Neural-network predictions for real and hypothetical materials (not simulated directly):

Pnma Ir2Si(001) on I-42d CuPN2(101)
functional: ML-r2SCAN+rVV10 with HSE06 band edges
remark: this method failed a lab check
ΦBn: 2.09 eV

Fm-3m ErAs(100)/Fd-3m Si(100), fit 3
functional: ML-r2SCAN+rVV10 with HSE06 band edges
remark: this method failed a lab check; 4f levels left out
ΦBn: 0.54 eV

P4/mbm Mo3B2(201)/F-43m CuCl(110)
functional: ML-r2SCAN+rVV10 with HSE06 band edges
remark: this method failed a lab check
ΦBn: 1.21 eV

I4/m Ti5Te4(100)/P63mc ZnS(10-10) [4H polytype]
functional: ML-r2SCAN+rVV10 with HSE06 band edges
remark: this method failed a lab check
ΦBn: 1.12 eV

Im-3m Ra(100)/C2/m Zn2V2O7(021)
functional: ML-r2SCAN+rVV10 with HSE06 band edges
remark: this method failed a lab check
ΦBn: 0.28 eV

Fd-3m LuIr2(110) on P3121 AlPO4(0001)
functional: ML-r2SCAN+rVV10 with HSE06 band edges
remark: this method failed a lab check
ΦBn: 2.60 eV

P-3m1 TiSe2(0001)/Fm-3m RbF(100)
functional: ML-r2SCAN+rVV10 with HSE06 band edges
remark: this method failed a lab check
ΦBn: 5.23 eV

I4/mmm HfH2(101)/R-3m DyOF(0001)
functional: ML-r2SCAN+rVV10 with HSE06 band edges
remark: this method failed a lab check; 4f levels left out
ΦBn: 1.91 eV

Pnma PtSi(100) on F-43m AlSb(100)
functional: ML-r2SCAN+rVV10 with HSE06 band edges
remark: this method failed a lab check
ΦBn: 1.13 eV

Im-3m Mo(111)/P21/c ZrO2(110)
functional: ML-r2SCAN+rVV10 with HSE06 band edges
remark: this method failed a lab check
ΦBn: 1.30 eV

P63/mmc Nb2AlC(10-10) on Fm-3m SrSe(100)
functional: ML-r2SCAN+rVV10 with HSE06 band edges
remark: this method failed a lab check
ΦBn: 0.72 eV

Fm-3m NbN(100)/P63/mmc WSe2(0001)
functional: ML-r2SCAN+rVV10 with HSE06 band edges
remark: this method failed a lab check
ΦBn: 0.28 eV

Pm-3m YB6(110)/R-3m CuAlO2(01-12)
functional: ML-r2SCAN+rVV10 with HSE06 band edges
remark: this method failed a lab check
ΦBn: 1.43 eV

Pm-3m ScPd3(100) on P-43m Cu3TaSe4(100)
functional: ML-r2SCAN+rVV10 with HSE06 band edges
remark: this method failed a lab check
ΦBn: 0.90 eV

I41md NbAs(101)/F-43m LiZnN(110)
functional: ML-r2SCAN+rVV10 with HSE06 band edges
remark: this method failed a lab check
ΦBn: 0.32 eV

P4/nmm CuMnAs(001)/Pnma CuSbS2(001)
functional: ML-r2SCAN+rVV10 with HSE06 band edges
remark: this method failed a lab check
ΦBn: 0.57 eV